Estimates, from a fitted model

Each compound, then its ML-estimated static dielectric constant
Nd2Zn2SiO7 | 14
TiGd6Sr2CO15 | 21
BeAlTiO5H | 11
YBa4B3O10 | 12
Mn0.41OZn0.59 | 12
TmMn2O5 | 19
RbLaMo2O8 | 11
BiCa4B3O10 (space group Cm, #8) | 15
Ge2N3H | 8
InTiTaO6 | 37
Er0.98Ca0.02MnO3 | 17
PbGe0.28Ti0.72O3 (space group P4mm, #99) | 190
Au2NaO5 | 8.0
Nb2Ta2Sr5S15 | 37
Ga2CrEu2Ba5O13 | 17
GaP0.5Sb0.5 | 14
CoMnNd2O6 | 18
CuEr2O4 | 16
Ba2CoTa0.1Nb0.9Ce0.018O6.04 | 24
SrK3PCO7 | 7.4
Mn2K3Cl6Br | 7.1
Cd3SnS4 | 24
Li2Nb0.06Zr0.94TeO6 | 22
BLiH4SeO5 | 5.6